Within ML-r2SCAN, the (113) surface plane of Ti8Ni3Ag (space group P4/mmm) is found to have a vacuum work function of 4.04 eV. Within ML-r²SCAN+rVV10 with HSE06 band edges, R-3m NaYS2(10-11) on P21/c Ag2SiS3(10-1) is found to have an Ev(film) - Ev(substrate) of -0.47 eV. glassy Ge–Te–Se–S (23 at.% Ge, 6 at.% Te, 61 at.% Se and 10 at.% S) was studied in ML-r2SCAN (remark: a learned potential made the glass), where its zero-frequency dielectric constant equals 8.1. Within ML-HSE06, the Zr_Sc defect in CaSc2S4 (space group Pnma) (remark: further charges may be stable) is found to have a charge-state transition level (1+/0) referenced to the VBM of 2.06 eV. Na4Ca5In2Si14As18 (space group P-1) (at 300 K) was studied in ML-r²SCAN+rVV10, where its lattice thermal conductivity without isotope scattering equals 1.01 W/(m·K). Rb12Ag5UCuV5Te24 (space group F222) was studied in ML-HSE06, where its predicted Eg equals 0.82 eV. the PtTe/ML SnSe2 contact was studied in ML-r²SCAN+rVV10, where its work of adhesion W_adh for rigid separation equals 0.31 J m⁻². Within ML-r²SCAN with HSE06 band edges, the SiGe(110)–YB2 interface (remark: this method failed a lab check) is found to have an n-type Schottky barrier of 0.69 eV.